Machine-learning estimates for possibly hypothetical materials

| compound | symmetry | system | method | result |
|---|---|---|---|---|
| Ti2NbB6 | No. 191 | - | ML-PBEsol | volume 8.64 Å³ per atom |
| MgCdIn | No. 194 | - | ML-r²SCAN | permittivity at 633 nm (ε2) 17.4 |
| Al2Rh4InSn | P4/mmm | - | ML-r²SCAN | daylight through a 10 nm film 31.1 % |
| FeAl6(001)/nickel monosilicide (001) | - | - | ML-r²SCAN+rVV10 | contact potential -0.17 eV |
| Sr5(AsO4)3Br | No. 1 | at 300 K | ML-r²SCAN | lattice thermal conductivity 0.98 W/(m K) |
| SrIrSi | P21/c | - | ML-r²SCAN | interband ε2 (3 eV) 10.1 |
| K2NbBi2MoCl12 | No. 163 | - | ML-r²SCAN+U+rVV10 | hole mass (in the ab plane) 16.9 m_e |
| Ba2Pt6BSb | No. 160 | - | ML-r²SCAN | cohesive energy with spin-orbit coupling 5.02 eV/atom |